| compound | theory | remark | Schottky barrier height for electrons [eV] |
|---|---|---|---|
| ML HfSe2 contacted by Pt(111) | ML-r2SCAN+rVV10 with HSE06 band edges | this method failed a lab check | 0.5 |
| ML arsenene contacted by Pt3Sn(111) | ML-r2SCAN+rVV10 with HSE06 band edges | this method failed a lab check | 0.7 |
| ML WSi2N4 contacted by Hf(10-10) | ML-r2SCAN+rVV10 with HSE06 band edges | this method failed a lab check | 0.3 |
| ML WS2 contacted by NbS2 | ML-r2SCAN+rVV10 with HSE06 band edges | this method failed a lab check | 2.0 |
| ML HfSe2 contacted by NiSi2(111) | ML-r2SCAN+rVV10 with HSE06 band edges | this method failed a lab check | 0.3 |
| ML MoTe2 contacted by Mo(110) | ML-r2SCAN+rVV10 with HSE06 band edges | this method failed a lab check | 0.6 |
| ML WS2 contacted by CuZn(110) | ML-r2SCAN+rVV10 with HSE06 band edges | this method failed a lab check | 0.6 |
| ML arsenene contacted by TiC(100) | ML-r2SCAN+rVV10 with HSE06 band edges | this method failed a lab check | 0.7 |
| ML α-In2Se3 (octahedral In down) contacted by 1T-TaS2 | ML-r2SCAN+rVV10 with HSE06 band edges | this method failed a lab check | 0.0 |
| ML PbI2 contacted by ZrSiS | ML-r2SCAN+rVV10 with HSE06 band edges | this method failed a lab check | 0.6 |
| ML WSSe (Se side down) contacted by VN(100) | ML-r2SCAN+rVV10 with HSE06 band edges | this method failed a lab check | 0.6 |
| ML ZrS2 contacted by In(001) | ML-r2SCAN+rVV10 with HSE06 band edges | this method failed a lab check | 0.3 |